{"formula": "triclinic GaC3H7S2 (001)", "sg": "No. 2", "xc": "ML-r2SCAN+rVV10", "E_surf [J m⁻²]": 0.10}
{"formula": "SrAg2Ga3", "sg": "Cmcm", "xc": "ML-r2SCAN", "elastic shear modulus [GPa]": 30.4}
{"formula": "antimony in ruthenium at 550 K", "xc": "ML-r2SCAN", "GB segregation free energy [eV]": -0.78}
{"formula": "InAs/Ga0.6875In0.3125As interface grown on GaSb(001)", "xc": "ML-HSE06+SOC", "remark": "this method failed a lab check", "valence band offset (InAs relative to In0.3125Ga0.6875As) [eV]": -0.24}
{"formula": "Ta2Te2O11", "sg": "C2/c", "case": "(010) surface, from the bulk band edges", "xc": "ML-HSE06", "IP [eV]": 9.41}
{"formula": "monoclinic HfV2W5Se4O16", "sg": "No. 15", "xc": "ML-r2SCAN+U", "remark": "without LO-TO splitting", "highest-frequency Γ mode without LO–TO splitting [1/cm]": 876}
{"formula": "RuB2 deposited on GaN(000-1)", "xc": "ML-r2SCAN", "γ_int [J m⁻²]": 1.97}
{"formula": "Cs3BaGa4SnH10", "sg": "C2/c", "xc": "ML-r2SCAN", "electron effective mass m* [m_e]": 0.73}
{"formula": "tetragonal Ce3HfGa5Ni8O15", "sg": "No. 107", "xc": "ML-r2SCAN", "ħω_p [eV]": 1.39}
{"formula": "(Ta,Zr)Ox-inserted amorphous SiO2/HfO2 (inserted cations: 75% Ta, 25% Zr)", "xc": "ML-r2SCAN", "remark": "a learned potential made the glass; this method failed a lab check; the HfO2 is largely crystalline", "shift in threshold voltage [V]": -0.155}
{"formula": "RhSi deposited on AlGaN2(000-1)", "xc": "ML-r2SCAN with HSE06 band edges", "remark": "this method failed a lab check", "ΦBn [eV]": 1.53}
{"formula": "orthorhombic Cs2La5Sn3Cl2", "sg": "No. 65", "xc": "ML-r2SCAN", "estimated bandgap energy [eV]": 0.00}
{"formula": "Sc2Pd2Pt", "sg": "Cmcm", "case": "(110) surface", "xc": "ML-r2SCAN", "work function Φ [eV]": 3.74}
{"formula": "HoCu15O10", "sg": "Pn-3", "case": "neutral Cu vacancy, Cu-rich", "xc": "ML-r2SCAN", "E_f [eV]": 0.37}
{"formula": "trigonal RbScZr2O6", "sg": "No. 162", "xc": "ML-r2SCAN", "electronic dielectric constant": 3.29}
{"formula": "rhombohedral Sr7Ta4Ge3Sb6", "sg": "No. 146", "xc": "ML-r2SCAN", "ħω_p [eV]": 1.21}
{"formula": "monoclinic aluminum antimonate", "sg": "No. 14", "case": "O_i, optimal growth conditions for forming the defect", "xc": "ML-r2SCAN with HSE06 band edges", "remark": "further charges may be stable", "formation energy (EF = Eg/2) [eV]": 4.31}
{"formula": "monoclinic Ag2TeS4", "sg": "No. 12", "xc": "ML-r2SCAN", "incompressibility [GPa]": 38.8}
{"formula": "R-3m Ba3V2O8(0001) on P63/mmc MoSe2(0001), fit 2", "xc": "ML-r2SCAN+rVV10", "remark": "this method failed a lab check", "ideal work of separation (W_sep) [J m⁻²]": 0.31}
{"formula": "cubic Lu2Ga2IrRu2Rh", "sg": "No. 225", "xc": "ML-r2SCAN+rVV10", "estimated bandgap energy [eV]": 0.00}
{"formula": "a-TiO2-ZrO2-Ga2O3 (26.7 mol% ZrO2 and 2.6 mol% Ga2O3, balance TiO2)", "xc": "ML-r2SCAN", "remark": "a learned potential made the glass", "zero-frequency dielectric constant": 27.9}
{"formula": "trigonal Li2SrTiO4 (01-12)", "sg": "No. 152", "xc": "ML-r2SCAN", "E_surf [J m⁻²]": 0.95}
{"formula": "Ba2ScHO3", "sg": "I4mm", "xc": "ML-r2SCAN+U and HSE06", "electronic dielectric constant": 3.84}
{"formula": "(Cs,Pa)Ox-inserted amorphous SiO2/HfO2 (inserted cations: 50% Cs, 50% Pa)", "xc": "ML-r2SCAN", "remark": "a learned potential made the glass; this method failed a lab check; the HfO2 is largely crystalline", "shift in threshold voltage [V]": -0.930}
{"formula": "orthorhombic titanium nitride bromide", "sg": "No. 59", "case": "300 K", "xc": "ML-r2SCAN+rVV10", "lattice thermal conductivity without isotope scattering [W/(m K)]": 10.3}
{"formula": "cubic Ba2RhTaO6", "sg": "No. 225", "xc": "ML-GW (G0W0@r2SCAN)", "estimated bandgap energy [eV]": 2.77}
{"formula": "monoclinic Li4Sc3Zr7Pt8Pd3Sn6P4", "sg": "No. 8", "xc": "ML-DD-r2SCANH with spin-orbit coupling", "estimated bandgap energy [eV]": 0.74}
{"formula": "rhombohedral SrZr4(AsO4)6", "sg": "No. 148", "case": "C_O", "xc": "ML-HSE06", "remark": "further charges may be stable", "(0/−) acceptor level above the valence band [eV]": 4.13}
{"formula": "orthorhombic Y2InTe3W2", "sg": "No. 38", "xc": "ML-HSE06", "estimated bandgap energy [eV]": 0.00}
{"formula": "orthorhombic Cu2SnTe3(010) deposited on hexagonal InN(10-10)", "xc": "ML-r2SCAN+rVV10 with HSE06 band edges", "remark": "this method failed a lab check", "ΦBn [eV]": -0.68}
{"formula": "trigonal BaGaSiH", "sg": "No. 156", "case": "Fe_Si", "xc": "ML-r2SCAN with HSE06 band edges", "remark": "further charges may be stable", "(+/0) donor level above the valence band [eV]": 0.24}
{"formula": "LaS on Ga2AsSb(001)", "xc": "ML-r2SCAN with HSE06 band edges", "remark": "this method failed a lab check", "ΦBn [eV]": 0.16}